Estimates for ideal, clean interfaces

## rhombohedral CuInO2(11-20) on cubic CsPbBr3(100)
estimated r²SCAN+rVV10 results
work of separation per unit area: 0.8 J/m²